Machine-learning estimates, not calculations

When cubic ZnS(111)A/cubic C(110) is calculated with ML-estimated r2SCAN+rVV10, the interface separation energy is 1.56 J m-2.
When ε-Ni3N(11-21)/orthorhombic Ag3Sn(021) is calculated with ML-estimated r2SCAN+rVV10, the interface separation energy is 2.43 J m-2.
When tetragonal Hf2Ge(101)/hexagonal SrAs(10-10) is calculated with ML-estimated r2SCAN+rVV10 (remark: this method failed a lab check: work of separation), the interface separation energy is 1.66 J m-2.
We ran ML-estimated r2SCAN+rVV10 on fcc Cu(110)/tetragonal Ni3P(100) and found that its interface separation energy is 3.29 J m-2.
We ran ML-estimated r2SCAN+rVV10 on cubic CoSi2(110)/bixbyite Ho2O3(110) (remark: this method failed a lab check: work of separation) and found that its interface separation energy is 1.7 J m-2.
When tetragonal WSi2(001)/tetragonal Ti5Se4(110) is calculated with ML-estimated r2SCAN+rVV10, the interface separation energy is 1.59 J m-2.
When cubic Cu3Au(100)/A15 Nb3Te(100) is calculated with ML-estimated r2SCAN+rVV10, the interface separation energy is 3.23 J m-2.
When P42/mnm TiO2(110) on R-3m KSmS2(10-14) is calculated with ML-estimated r2SCAN+rVV10, the interface separation energy is 0.7 J m-2.
When I4/mmm MoSi2(101) on I4/mmm La2O2Te(101) is calculated with ML-estimated r2SCAN+rVV10 (remark: this method failed a lab check: work of separation), the interface separation energy is 0.74 J m-2.
When A15 Cr3Si(110)/monoclinic LaTaO4(100) is calculated with ML-estimated r2SCAN+rVV10 (remark: this method failed a lab check: work of separation), the interface separation energy is 1.87 J m-2.
When full-Heusler Co2MnSn(100)/orthorhombic Sr3As4(110) is calculated with ML-estimated r2SCAN+rVV10 (remark: this method failed a lab check: work of separation), the interface separation energy is 2.38 J m-2.
We ran ML-estimated r2SCAN+rVV10 on the Ti(0001)/NbB(010) interface (remark: this method has passed no lab check, and failed one on pairs that react) and found that its work of interfacial separation per unit area is 4.64 J m-2.
When face-centered cubic Al(111)/tetragonal NbP(001) is calculated with ML-estimated r2SCAN+rVV10, the interface separation energy is 3.75 J m-2.
We ran ML-estimated r2SCAN+rVV10 on the Sr(001)/MgF2(110) interface (remark: this method failed a lab check: a work of adhesion's change between two substrates) and found that its work of interfacial separation per unit area is 0.49 J m-2.
When Fm-3m ScSb(100) on P63/mmc V2AlC(0001) is calculated with ML-estimated r2SCAN+rVV10, the interface separation energy is 2.97 J m-2.
We ran ML-estimated r2SCAN+rVV10 on P42/mnm MnO2(110) on F-43m SiC(110) and found that its interface separation energy is 2.17 J m-2.
We ran ML-estimated r2SCAN+rVV10 on orthorhombic GdScO3(100)/cubic antiperovskite K3OI(100) and found that its interface separation energy is 1.45 J m-2.
We ran ML-estimated r2SCAN+rVV10 on monoclinic TaSb2(20-1)/cubic CsF(100) (remark: this method failed a lab check: work of separation) and found that its interface separation energy is 0.29 J m-2.
When rhombohedral Bi(0001)/L12 ThRh3(111) is calculated with ML-estimated r2SCAN+rVV10, the interface separation energy is 2.15 J m-2.
When the Sc(0001)/SnO2(100) interface is calculated with ML-estimated r2SCAN+rVV10 (remark: this method failed a lab check: a work of adhesion's change between two substrates), the work of interfacial separation per unit area is 6.07 J m-2.
When bixbyite-type Pr2O3(110)/monoclinic LaTaO4(100) is calculated with ML-estimated r2SCAN+rVV10, the interface separation energy is 2 J m-2.
When orthorhombic Na2PtO2(011)/tetragonal Ag4SiO4(110) is calculated with ML-estimated r2SCAN+rVV10, the interface separation energy is 1.45 J m-2.
When rhombohedral Al2O3(0001)/orthorhombic PtF4(010) is calculated with ML-estimated r2SCAN+rVV10, the interface separation energy is 1.25 J m-2.
When the Ce(001)/MoB(112) interface is calculated with ML-estimated r2SCAN+rVV10 (remark: this method has passed no lab check, and failed one on pairs that react), the work of interfacial separation per unit area is 3.42 J m-2.